Estimated by a model fitted to DFT

{"compound": "TiSi2(021) (Cmcm)/Nb3Ge(110)", "method": "estimated r²SCAN+rVV10", "W_sep [J/m2]": 4.13}
{"compound": "MoP(10-10)/Pd2Si(10-10)", "method": "estimated r²SCAN+rVV10", "W_sep [J/m2]": 2.66}
{"compound": "Rh(001) in contact with HfSi2(111)", "method": "estimated r²SCAN+rVV10", "remark": "this method has passed no lab check, and failed one on pairs that react", "W_sep [J/m2]": 5.12}
{"compound": "Ag(001) on LiTaO3(10−10) (lithium niobate structure)", "method": "estimated r²SCAN+rVV10", "remark": "this method failed a lab check: a work of adhesion's change between two substrates", "W_sep [J/m2]": 0.63}
{"compound": "CoSi(110)/CaF2(110)", "method": "estimated r²SCAN+rVV10", "remark": "this method failed a lab check: work of separation", "W_sep [J/m2]": 0.52}
{"compound": "ZrC(100)/ThP(100)", "method": "estimated r²SCAN+rVV10", "W_sep [J/m2]": 1.3}
{"compound": "LiC(011)/Si2N2O(110)", "method": "estimated r²SCAN+rVV10", "W_sep [J/m2]": 1.93}
{"compound": "Ni(001) on Si-ended W5Si3(110) (W5Si3 structure)", "method": "estimated r²SCAN+rVV10", "remark": "this method has passed no lab check, and failed one on pairs that react", "W_sep [J/m2]": 4.51}
{"compound": "Ni2Si(001)/K(100)", "method": "estimated r²SCAN+rVV10", "W_sep [J/m2]": 1.42}
{"compound": "Ti3Al(0001)/NbSi2(0001)", "method": "estimated r²SCAN+rVV10", "W_sep [J/m2]": 4.73}
{"compound": "Pt3Sn(111) in contact with LiCl(001)", "method": "estimated r²SCAN+rVV10", "remark": "this method failed a lab check: a work of adhesion's change between two substrates", "W_sep [J/m2]": 0.41}
{"compound": "V(110)/Tc(10-10)", "method": "estimated r²SCAN+rVV10", "W_sep [J/m2]": 5.82}
{"compound": "MgAu(110)/BaMg2Sb2(0001)", "method": "estimated r²SCAN+rVV10", "remark": "this method failed a lab check: work of separation", "W_sep [J/m2]": 1.04}
{"compound": "Au(111) on KMgF3(110) (cubic perovskite structure)", "method": "estimated r²SCAN+rVV10", "remark": "this method failed a lab check: a work of adhesion's change between two substrates", "W_sep [J/m2]": 0.42}
{"compound": "Pm-3m Pd3Sn(100) on Pmmn Cu3Ge(001)", "method": "estimated r²SCAN+rVV10", "W_sep [J/m2]": 3.15}
{"compound": "Cs(110)/Fe2O3(01-12)", "method": "estimated r²SCAN+rVV10", "remark": "this method failed a lab check: work of separation", "W_sep [J/m2]": 0.99}
{"compound": "Ce(111) in contact with Si2N2O(010)", "method": "estimated r²SCAN+rVV10", "remark": "this method failed its lab check", "W_sep [J/m2]": 2.7}
{"compound": "F-43m ZnTe(111)A on P63mc CdSe(0001)A", "method": "estimated r²SCAN+rVV10", "W_sep [J/m2]": 0.75}
{"compound": "Cmcm CrB(010) on Pna21 BiInO3(110)", "method": "estimated r²SCAN+rVV10", "remark": "this method failed a lab check: work of separation", "W_sep [J/m2]": 1.76}
{"compound": "Rb2PtCl6(110)/InSe(0001) (P6_3/mmc)", "method": "estimated r²SCAN+rVV10", "W_sep [J/m2]": 0.14}
{"compound": "Sb(01-15)/VTc(111)", "method": "estimated r²SCAN+rVV10", "W_sep [J/m2]": 3.36}
{"compound": "Zr2Se(100)/Nb3Te(110)", "method": "estimated r²SCAN+rVV10", "W_sep [J/m2]": 2.6}
{"compound": "Ir2Si(001)/Cu2CdSiSe4(010)", "method": "estimated r²SCAN+rVV10", "remark": "this method failed a lab check: work of separation", "W_sep [J/m2]": 1.21}
{"compound": "La(001) in contact with NbB(010)", "method": "estimated r²SCAN+rVV10", "remark": "this method has passed no lab check, and failed one on pairs that react", "W_sep [J/m2]": 2.85}